Rough figures, taken from calculations and perturbed at random.

If approximate hybrid DFT (HSE06) is used for Pb in place of Ge or Si at the interface of Si0.5Ge0.5 on Si(111) (1.95×10¹⁴ per cm²) (remark: the alloy is an ordered stand-in), the resulting dopant energy difference (Si0.5Ge0.5 interior minus Si interior) is about 0.16 eV.
The 3D migration barrier that approximate hybrid DFT (HSE06) assigns to Hf(i) migration in garnet Al5O12Y3 (Ia-3d, no. 230, q=+4) (remark: r2SCAN's barrier changed by -0.31 eV from the smaller supercell to the larger, so it may not be converged in the cell's size; In r2SCAN a form with the displaced host atom further from the guest, or the host further rearranged, lies up to 0.2 eV below the lowest compact form) is about 1.97 eV.
For reference, the approximate DFT (r2SCAN) bulk-to-interface segregation energy ΔE_seg (GaSb bulk reference) for the InAs/GaSb(001) heterostructure with an interfacial Ga atom replaced by Be (at a coverage of 1.33 × 10¹⁴ atoms cm⁻²) is about -0.06 eV.
For In in place of Ge or Si at the interface of Si0.5Ge0.5 on Si(110) (1.19×10¹⁴ per cm²) (remark: the alloy is an ordered stand-in), approximate hybrid DFT (HSE06) gives the bulk-to-interface segregation energy ΔE_seg (Si0.5Ge0.5 bulk reference) as 0.04 eV.
Based on approximate r2SCAN with HSE06 band edges, the n-type Schottky barrier height for Si(001) covered by TiSi2, with segregated Sc (remark: this method failed its lab check) is estimated at about 0.14 eV.
Approximate hybrid DFT (HSE06) trap depth Ec − Et (0/-2) for Mg on Al's site next to O on N's site in wurtzite AlN (P63mc) (remark: at or just beyond a band edge in HSE06): about -0.02 eV.
Modelling Sb(i) migration in β-Ga2O3 (C2/m, no. 12, q=+5) (remark: r2SCAN's barrier changed by +0.42 eV from the smaller supercell to the larger, so it may not be converged in the cell's size; In r2SCAN a form with the displaced host atom further from the guest, or the host further rearranged, lies up to 0.7 eV below the lowest compact form; The r2SCAN search in 90 sites also met a path whose top is at only about 1.3 eV) with approximate DFT (r2SCAN), one finds that the barrier to migration in the [0 0 1] direction is 1.55 eV.
We consider the hafnium-silicon pair (Hf(Y)–Si(Y)) in cubic O3Y2, for which the approximate hybrid DFT (HSE06) trap level Et − Ev (+2/0) is about 4.6 eV.
The approximate HSE06 + spin-orbit coupling result for the valence band offset of Si0.34375Ge0.65625 with respect to Si of Si0.34375Ge0.65625/Si on Si0.5Ge0.5(001) is 0.1 eV.
The value we adopt for the approximate DFT (r2SCAN) max. ETS over solute jumps of Ge migration by the vacancy mechanism in Ta (Im-3m, bcc, on Ta's site, paired with a vacancy of Ta) is about 0.52 eV.
Approximate r2SCAN (Ansatz, mesh ang: 32) predicts the segregation energy normalized by the number of defects for a Σ5 twist (100) grain boundary in Co with F in hole 3 and C for its roomy atom and B for its tight atom to be about -1.1 eV.
[approximate DFT (r2SCAN)] The interface segregation energy E_seg with respect to bulk Ge for Si substituting for Ge at the interface between GaAs and the Ge(110) substrate (at a coverage of 1.46 × 10¹⁴ atoms cm⁻²) is -0.1 eV.
Turning to vacancy-mediated cobalt diffusion on the ruthenium sublattice in Ru, the approximate DFT (r2SCAN) energy of vacancy formation amounts to 3.13 eV.
With exchange and correlation described by approximate r2SCAN (VASP, relaxed, spin orbit: False), the ΔΦBn for the In dopant occupying Si site 4 in plane 2 of an amorphous Ti0.50Si0.50 contact to Si (2 Ti and 4 Si nearest neighbors, sample 3) is about 0.18 eV.
We consider vacancy-mediated molybdenum diffusion on the ruthenium sublattice in Ru, for which the approximate DFT (r2SCAN) solute-vacancy binding energy (positive = attractive) is about 0.08 eV.
This section concerns the fluorine-magnesium pair (F(O)–Mg(Al)) in rhombohedral perovskite AlLaO3, whose binding energy of the complex (neutral defects, energy released on pairing) in approximate hybrid DFT (HSE06) is about 5.26 eV.
The approximate DFT (r2SCAN) migration barrier within the (0 0 1) plane for Ti migration by the interstitial mechanism in YOF (R-3m, rhombohedral, charge +4) (remark: r2SCAN's barrier changed by +0.55 eV from the smaller supercell to the larger, so it may not be converged in the cell's size; In r2SCAN a form with the displaced host atom further from the guest, or the host further rearranged, lies up to 0.8 eV below the lowest compact form; In r2SCAN the search met a form with two or more host atoms on other elements' sites, 3.5 eV under the path's top; The r2SCAN search in 96 sites also met a path whose top is at only about 2.0 eV) is 2.53 eV.
With approximate DFT (r2SCAN), the max. ETS over solute jumps for vacancy-mediated magnesium diffusion on the nickel sublattice in Ni is about 0.1 eV.
